# Neural-network predictions for possibly hypothetical materials

[ML-HSEsol] Mg11Cd4GeTe16 [I-42m]: estimated Eg = 1.60 eV
[ML-DFT-r2SCAN] amorphous Al0.53Si0.4Ti0.07O1.73 (remark: a learned potential made the glass): formation energy = -3.02 eV/atom
[ML-RPBE] Ga3AsTe3 [Cm], (100) surface: RPBE Ead(OH) = 0.15 eV
[ML-r2SCAN with HSE06 band edges] alpha-MgO4S, magnesium-site silver (AgMg) (remark: further charges may be stable): E(0/+1) - E_VBM = 0.87 eV
[ML-DFT-r2SCAN] AuBa3Ga [C2/m, #12]: estimated Eg = 0.00 eV
[ML-DFT-HSE06] SiO(SO4) [Pnma]: high-frequency relative permittivity = 2.49
[ML-DFT-r2SCAN] GaLiNi6 [P3m1, #156]: elastic shear modulus = 79 GPa
[ML-RPBE] GdO4Ru2(100) [Pnma, #62]: RPBE Ead(OH) = -0.67 eV
[ML-r2SCAN+rVV10 with HSE06 band edges] LaScO3 (001) (Pnma) with a Li3NbO4 (110) (I-43m) overlayer: VBM of the film relative to the substrate = -0.95 eV
[ML-RPBE] Ir2U(100) [Fd-3m, #227]: energy of hydrogen adsorption with the revised Perdew–Burke–Ernzerhof (RPBE) functional = -0.53 eV
[ML-r2SCAN+rVV10] amorphous Sn55Ta23B22 oxide (remark: a learned potential made the glass): ρ = 6.19 g/cm^3
[ML-DFT-r2SCAN] amorphous Al85Si15 oxide (remark: a learned potential made the glass): estimated bandgap with tail states = 4.24 eV
[ML-RPBE] Au2C3V4(110) [C2/m, #12]: energy of hydrogen adsorption with the revised Perdew–Burke–Ernzerhof (RPBE) functional = -0.44 eV
[ML-DFT-r2SCAN] Ir [I4/mmm, #139], dilute solid solution of promethium: heat of solution with respect to the pure elemental solute = 0.51 eV
[ML-DFT-r2SCAN] amorphous silicon aluminum strontium oxynitride (Si0.65Al0.24Sr0.11O1.541N0.152) (remark: a learned potential made the glass): formation energy = -2.82 eV/atom
[ML-r2SCAN+rVV10] AuF7Zn [Pmma, #51]: hole effective mass = 2.91 m₀